Task: estimate the ML-DFT (r2SCAN) result for B-Fe-Co glass (30 at.% Fe and 16 at.% Co, balance B) (remark: a learned potential made the glass).
Answer: density ρ 6.68 g/cm^3